All results below come from a machine-learned surrogate that estimates what the named method would give; none is a calculation or measurement. Some random noise has been added.

For the interface between Au(001) and Ta2B(101) (CuAl2 type) containing 13.0 atoms/nm² of chlorine (remark: not checked against measurements), the relaxed separation work (lower of the values for leaving the impurity on the film or on the substrate) at the ML-r2SCAN level of theory is 0.8 J/m2.
ML-HSE06 predicts the binding energy (positive if they attract) (between neutral defects) for Au on C's site next to Na on C's site in C (Fd-3m) to be 6.6 eV.
For the W(110)-on-NbO(110) (niobium monoxide type) interface carrying nitrogen at 8.0 atoms per nm² (remark: this method has passed no lab check, and failed one on pairs that react), the work of adhesion (energy per area to part the interface into relaxed surfaces, leaving the impurity where the energy is lower) expected from ML-r2SCAN+rVV10 is 3.7 J/m2.
ML-HSE06 binding energy (positive if they attract) (between neutral defects) for the Hf_i-Pd_Ga associate in GaN: about 4.3 eV.
The segregation energy (final minus initial energy as the dopant leaves the semiconductor interior for the best interface site) for the Na/Ge(110) heterointerface hosting one scandium atom in an interstitial position (remark: an idealized interface), according to ML-r2SCAN, is -2.2 eV.
ML-r2SCAN predicts the relaxed work of separation (cost per unit area of detaching the film, with the impurity on the more favourable face) for the Cd(0001)/MoSi2(110) (molybdenum disilicide type) stack with phosphorus at 11.3 atoms per nm² between the layers (remark: not checked against measurements) to be 0.28 J/m2.
The association energy (neutral pair from neutral constituents, energy cost of separating the pair) that ML-HSE06 assigns to the vacancy–nitrogen complex (V_{F}–Nᵢ) in cubic calcium fluoride CaF₂ (Fm3̄m) is 5.69 eV.
The relaxed adhesion energy (work per area to split the interface, minimized over which surface keeps the impurity) that ML-r2SCAN+rVV10 assigns to the Sc(0001)-on-TaN-terminated Ta2N(11-21) (ε-Fe2N type) interface carrying 2.9e14 atoms/cm² of phosphorus (remark: this method has passed no lab check, and failed one on pairs that react) is 3.68 J/m2.
The binding energy (positive if they attract) (between neutral defects) for a Ru(i)-C(O) pair in rutile tin dioxide (P42/mnm), according to ML-HSE06, is 3.5 eV.
In the ML-r2SCAN description of the Pd(111)/PtCoO2(01-12) (delafossite type) stack with 8.7 carbon atoms per square nanometre between the layers (remark: not checked against measurements), the work of separation (relaxed separated slabs minus the joined interface, per unit area, with the impurity on its preferred side) is 1.7 J/m2.
For the association energy (neutral pair from neutral constituents, > 0 is attractive) of interstitial O next to interstitial Zn in cubic Y2O3 (Ia-3), ML-HSE06 yields 4.71 eV.
The entry for Ni(111) on Y2SiO5(-111) (X2 oxyorthosilicate type) with chlorine impurities at 2.6e14 cm⁻² between them (remark: this method failed a lab check: a work of adhesion's change between two substrates) records the ML-r2SCAN+rVV10 work of separation after relaxation as about 1.1 J/m2.
The predicted interfacial work of separation for the Pt3Sn(111)/TiC(001) (rock salt type) junction incorporating 10.7 atoms of sulfur per square nanometre (remark: not checked against measurements), using ML-r2SCAN, is 0.31 J/m2.
For a vacancy decorated with two Al and two Ga on adjacent substitutional sites in silicon (remark: all defects neutral), we find the ML-HSE06 cumulative binding energy to be 4.8 eV.
